These calculated values have been blurred a little, so none is exact

{"formula": "quartz (SiO2)", "sg": "P3221", "case": "Mg on Si's site next to a vacancy of O", "xc": "approximate HSE06", "remark": "the host may rearrange around Mg_Si(0)", "binding energy in the neutral charge state [eV]": 5.94}
{"formula": "4H-SiC", "case": "nearest-neighbor pair of P replacing a C atom and substitutional B on the C sublattice", "xc": "approximate HSE06", "binding energy (Fermi level at mid-gap) [eV]": 0.77}